Estimates for ideal, clean interfaces

{"compound": "tetragonal NbPd3(001) on orthorhombic Sb2Se3(100)", "method": "surrogate r2SCAN+rVV10", "remark": "this method failed a lab check: work of separation", "work of separation [J/m²]": 2.41}
{"compound": "orthorhombic Cu3Sn(001) on cubic CoSi(100)", "method": "surrogate r2SCAN+rVV10", "work of separation [J/m²]": 2.4}